Machine-learning estimates, not calculations

Q: What does ML-predicted HSE06 give for a complex of Be on the Hf sublattice and the C-on-O substitution at nearest-neighbour separation in monoclinic HfO2 (remark: shallow levels aren't counted)?
A: The position of the +2/0 level above the VBM is 3.51 eV.